Predictions of a model fitted to DFT for materials that may not exist (not first-principles results)

We ran ML-r²SCAN+rVV10 on the Hg2CdTe2S (310) surface in Cmc21 and found that its E_surf is 0.3 J m⁻². When the (10-13) surface of SnV2Br6 in P321 is calculated with ML-r²SCAN+rVV10, the E_surf is 0.3 J m⁻².